formula & space group & theory & remark & result \\
\hline
In0.5Ga0.5P/In0.125Ga0.875As0.875Sb0.125 heterojunction, coherently strained to (001)-oriented In0.125Al0.875As & - & ML-HSE06 with spin–orbit coupling & this method failed a lab check & valence band discontinuity ΔEv (positive if higher in In0.5Ga0.5P) -0.62 eV \\
TbCuS2 & P3m1 & ML-rev-vdW-DF2 & - & formation energy from the elements -1.48 eV/atom \\